Estimates only: a machine-learned model predicted what each named method would give, and no value below is a calculation or measurement. Some random noise has been added.

For a system consisting of NiAl(110) bonded to rock salt-type ZrC(001) with Mn at 0.42 monolayer coverage in between (remark: not checked against measurements), the ML-predicted r2SCAN work of separation (relaxed separated slabs minus the joined interface, per unit area, with the impurity on its preferred side) is 2.8 J/m².
System: the N_i defect located at the SiGe(110)/Sb boundary (remark: an idealized interface); functional: ML-predicted r2SCAN; segregation energy (best interface site versus semiconductor bulk, negative values favour pile-up): about -1.0 eV.
Property: pair binding energy; system: an interstitial Li atom with one Ti atom in an interstitial position as its nearest neighbour in rutile SnO2 (remark: all defects neutral); ML-predicted HSE06 value: 0.5 eV.
For reference, the ML-predicted HSE06 neutral-state binding energy for Zn at a site normally held by Si with an interstitial Pd atom as its nearest neighbour in Si is 2.0 eV.
